ML estimates.

[ML-r2SCAN+rVV10 with HSE06 band edges] I41/amd YSi2(001) on Cmcm Ta3N5(001) (remark: this method failed a lab check): n-SBH = 0.2 eV
[ML-r2SCAN+rVV10 with HSE06 band edges] Ag(111) on a Sm2O2Te(103) substrate (remark: this method failed a lab check; 4f levels left out): n-SBH = 0.8 eV
[ML-r2SCAN+rVV10 with HSE06 band edges] Ti2GaN(0001) on a SrTa2O6(001) substrate (remark: this method failed a lab check): n-SBH = 0.4 eV
[ML-r2SCAN+rVV10 with HSE06 band edges] P-6m2 WC(10-10) on I41/amd YVO4(110) (remark: this method failed a lab check): n-SBH = 0.7 eV